Task: estimate the ML-r2SCAN result for TlSnO<sub>2</sub> (R-3m).
Answer: ħω of the lowest plasmon 3.2 eV

Task: estimate the ML-r²SCAN+rVV10 result for Mn<sub>2</sub>AsO<sub>2</sub> (R-3m).
Answer: ħω of the lowest plasmon 11.3 eV

Task: estimate the ML-r2SCAN result for Ti5PdBi2 (I4/mcm).
Answer: ħω of the lowest plasmon 16.3 eV

Task: estimate the ML-r2SCAN result for Ca<sub>4</sub>Nb<sub>2</sub>Au<sub>3</sub> (P-3m1).
Answer: ħω of the lowest plasmon 11.0 eV

Task: estimate the ML-r2SCAN result for Zr3PdRh3 (C2/m).
Answer: ħω of the lowest plasmon 11.8 eV

Task: estimate the ML-r2SCAN result for Ta3Ga (P4/mmm).
Answer: ħω of the lowest plasmon 20.8 eV

Q: What does ML-r2SCAN give for SrCu<sub>2</sub>Al<sub>2</sub> (Ibca)?
A: The ħω of the lowest plasmon is 12.2 eV.

Task: estimate the ML-r2SCAN result for Mg<sub>3</sub>Mo<sub>2</sub>N<sub>6</sub> (I4/mmm).
Answer: ħω of the lowest plasmon 4.2 eV

Q: What does ML-r2SCAN give for Zr<sub>2</sub>NiCu (Amm2)?
A: The ħω of the lowest plasmon is 15.2 eV.

Q: What does ML-r2SCAN give for Fe<sub>2</sub>GePd<sub>4</sub>Ru (Im-3)?
A: The ħω of the lowest plasmon is 15.2 eV.

Task: estimate the ML-r2SCAN result for Hf<sub>3</sub>Ga<sub>2</sub>Zn (P4/mmm).
Answer: ħω of the lowest plasmon 16.1 eV

Task: estimate the ML-r²SCAN+rVV10 result for La<sub>4</sub>Al<sub>2</sub>N (I4/mmm).
Answer: ħω of the lowest plasmon 11.1 eV

Q: What does ML-r2SCAN give for Hf<sub>6</sub>CrSi<sub>2</sub> (P-62m)?
A: The ħω of the lowest plasmon is 18.0 eV.

Q: What does ML-r2SCAN give for Hf<sub>9</sub>Ti<sub>4</sub>Al<sub>12</sub>Zn<sub>3</sub> (C2/m)?
A: The ħω of the lowest plasmon is 16.6 eV.

Task: estimate the ML-r2SCAN result for CaIrZn (C2/m).
Answer: ħω of the lowest plasmon 11.6 eV

Task: estimate the ML-r2SCAN result for CaYAg<sub>2</sub> (Fm-3m).
Answer: ħω of the lowest plasmon 10.3 eV